Compound & Symmetry & System & Theory & E$_{m}$ [eV] \\
\hline
In$_{2}$AgTe$_{2}$PS & #12 & migration of the silver interstitial, ion charge: 1, path: the easiest & ML-HSE06 on a learned potential's paths & 0.26 \\
Sm$_{3}$O$_{3}$(PO$_{4}$) & #12 & migration of the phosphorus vacancy, ion charge: 2, path: the easiest & ML-HSE06 on a learned potential's paths & 2.37 \\
Pa$_{6}$NpN$_{12}$ & #148 & migration of the nitrogen interstitial, ion charge: 2, path: the easiest & ML-HSE06 on a learned potential's paths & 1.41 \\
Bi$_{5}$O$_{4}$(SeO$_{3}$)$_{2}$Cl$_{3}$ & #12 & migration of the chlorine interstitial, ion charge: -1, path: the easiest & ML-HSE06 on a learned potential's paths & 0.57 \\
C$_{13}$H$_{13}$Cl$_{2}$NO & #2 & migration of the hydrogen interstitial, ion charge: 2, path: the easiest & ML-HSE06 on a learned potential's paths & 0.54 \\
Pr2O3 & Ia-3 & Pr migration by the vacancy mechanism, charge: 3, path: the easiest & ML-r2SCAN on a learned potential's paths & 2.37 \\
K$_{3}$Zn$_{3}$In$_{2}$Ga$_{3}$Se$_{14}$ & #111 & migration of the potassium interstitial, ion charge: 1, path: the easiest & ML-r2SCAN+rVV10 on a learned potential's paths & 0.39 \\
BeIn$_{2}$Te$_{4}$ & #82 & migration of the beryllium vacancy, ion charge: 2, path: the easiest & ML-HSE06 on a learned potential's paths & 1.60 \\
CaSr2Bi4 & Immm & Bi migration by the interstitial mechanism, path: the easiest & ML-r2SCAN on a learned potential's paths & 0.19 \\
NiO$_{2}$ & #194 & migration of the oxygen interstitial, ion charge: 3, path: the easiest & ML-r2SCAN+U on a learned potential's paths & 1.44 \\
MgAl$_{2}$O$_{4}$ & #11 & migration of the magnesium vacancy, ion charge: 2, path: the easiest & ML-HSE06 on a learned potential's paths & 1.05 \\
RbNa$_{2}$ & #227 & migration of the rubidium vacancy, path: the easiest & ML-r2SCAN on a learned potential's paths & 0.21 \\
V2C3 & Pnma & C migration by the interstitial mechanism, path: the easiest & ML-r2SCAN on a learned potential's paths & 0.74 \\
Ba$_{3}$Ru$_{2}$Bi$_{4}$ & #194 & migration of the barium vacancy, ion charge: 2, path: the easiest & ML-r2SCAN+rVV10 on a learned potential's paths & 1.06 \\
SrTl(AsO$_{4}$)$_{2}$ & #12 & migration of the strontium interstitial, ion charge: 2, path: the easiest & ML-r2SCAN on a learned potential's paths & 0.74 \\
K$_{3}$Ta(O$_{2}$)$_{4}$ & #121 & migration of the oxygen vacancy, ion charge: 1, path: the easiest & ML-HSE06 on a learned potential's paths & 0.74 \\
Y$_{5}$Pt$_{2}$Se$_{12}$ & #5 & migration of the yttrium vacancy, ion charge: 3, path: the easiest & ML-r2SCAN+U on a learned potential's paths & 1.45 \\
TiGa & #123 & migration of the gallium interstitial, path: the easiest & ML-r2SCAN on a learned potential's paths & 0.15 \\
Ti3VRe2C4N2 & Amm2 & C migration by the vacancy mechanism, path: the easiest & ML-r2SCAN on a learned potential's paths & 3.53 \\
orthorhombic antiperovskite Ba$_{3}$SiO & - & migration of the barium interstitial, ion charge: 2, path: the easiest & ML-r2SCAN+rVV10 on a learned potential's paths & 0.07 \\
Li$_{3}$PS$_{4}$ & #218 & migration of the lithium vacancy, ion charge: 1, path: the easiest & ML-r2SCAN on a learned potential's paths & 0.40 \\
Mn$_{15}$Zn$_{3}$PdRh$_{20}$ & #182 & migration of the zinc interstitial, path: the easiest & ML-r2SCAN on a learned potential's paths & 0.63 \\
HgZr4N3 & P63/mmc & N migration by the vacancy mechanism, path: the easiest & ML-r2SCAN on a learned potential's paths & 2.99 \\
Dy$_{3}$LuO$_{6}$ & #206 & migration of the oxygen interstitial, ion charge: 2, path: the easiest & ML-r2SCAN on a learned potential's paths & 1.09 \\